Rough figures, taken from calculations and perturbed at random

At the approximate HSE06 level, the 1NN complex of substitutional W on the Hf site with Ba occupying one Hf site in monoclinic HfO2 (P21/c) shows a binding energy for Ba_Hf(-1) + W_Hf(+2) → Ba_Hf–W_Hf(+1) of 1.05 eV.